Approximate values from a learned model for known or invented materials (not first-principles results):

Ac2TeO6 in P2/c, temperature: 300 by ML-r²SCAN => κL (avg., isotopically pure, 300 K, r2SCAN-BTE) 3.7 W/m-K
AgGaSeS in Cc, at T = 300 K by ML-r²SCAN => κ_lat without phonon-isotope scattering 0.71 W/m-K
Sb2O5 in Pm, at T = 300 K by ML-r²SCAN => κ_lat without phonon-isotope scattering 9.7 W/m-K
Ta5Ti2Cu3Sb2Ru3O30 in P42nm, at T = 300 K by ML-r²SCAN+U => κ_lat without phonon-isotope scattering 5.1 W/m-K
Mg(OH)2 in P-3m1 by ML-r²SCAN => κL (avg., isotopically pure, 300 K, r2SCAN-BTE) 17.0 W/m-K
ordered Al2Ge0.5Si0.5P2 in R3m, temperature: 300 by ML-r²SCAN => κL (avg., isotopically pure, 300 K, r2SCAN-BTE) 75 W/m-K
BeSrTa2O7 in Immm, at T = 300 K by ML-r²SCAN => κ_lat without phonon-isotope scattering 5.2 W/m-K
InSbAs2Te6 in R3, temperature: 300 by ML-r²SCAN+rVV10 => κL (avg., isotopically pure, 300 K, r2SCAN-BTE) 0.93 W/m-K
Ra2GdAg5S6 in C2/m, temperature: 300 by ML-r²SCAN => κL (avg., isotopically pure, 300 K, r2SCAN-BTE) 0.64 W/m-K
Ba3ScV3O12 in Ibca, at T = 300 K by ML-r²SCAN => κ_lat without phonon-isotope scattering 1.13 W/m-K
AgAlF5 in C2/c, at 300 K by ML-r²SCAN => κ_lat without phonon-isotope scattering 3.4 W/m-K
Y6Sc12Te2WO36 in R-3, at T = 300 K by ML-r²SCAN => κ_lat without phonon-isotope scattering 4.6 W/m-K
Fe6WO12 in R3 by ML-r²SCAN => κL (avg., isotopically pure, 300 K, r2SCAN-BTE) 4.6 W/m-K
HfVZn2NO5 in P-3c1 by ML-r²SCAN => κL (avg., isotopically pure, 300 K, r2SCAN-BTE) 5.1 W/m-K
Nb3B7O14 in Cc, at T = 300 K by ML-r²SCAN+U => κ_lat without phonon-isotope scattering 15.1 W/m-K
ZnV2O6 in C2/m, at T = 300 K by ML-r²SCAN+U => κ_lat without phonon-isotope scattering 3.3 W/m-K
TlCuPaS3 in Cmcm, at T = 300 K by ML-r²SCAN => κ_lat without phonon-isotope scattering 1.31 W/m-K
ZnFe2F8 in P21/c, at T = 300 K by ML-r²SCAN => κ_lat without phonon-isotope scattering 2.45 W/m-K
Ag2FeGeTe3S in P43 by ML-r²SCAN+rVV10 => κL (avg., isotopically pure, 300 K, r2SCAN-BTE) 0.69 W/m-K
Ga2TeSe4 in I4/m by ML-r²SCAN+rVV10 => κL (avg., isotopically pure, 300 K, r2SCAN-BTE) 4.7 W/m-K
AgScSeS in C2/m, at T = 300 K by ML-r²SCAN => κ_lat without phonon-isotope scattering 1.01 W/m-K
Li5Zn2Ni3In5O15 in Cm, at T = 300 K by ML-r²SCAN => κ_lat without phonon-isotope scattering 7.9 W/m-K
B2O2S in Imm2 by ML-r²SCAN => κL (avg., isotopically pure, 300 K, r2SCAN-BTE) 46 W/m-K
Rb2LiAl3F12 in R-3m by ML-r²SCAN => κL (avg., isotopically pure, 300 K, r2SCAN-BTE) 1.80 W/m-K